## trigonal Ta₂C (P3̄1m), migration of the tantalum interstitial, path: the easiest
ML-r²SCAN on a learned potential's paths results
E_m: 0.96 eV

## Nb₂CS₂/ML phosphorene
ML-r²SCAN+rVV10 results
work of adhesion W_adh for rigid separation: 0.33 J/m2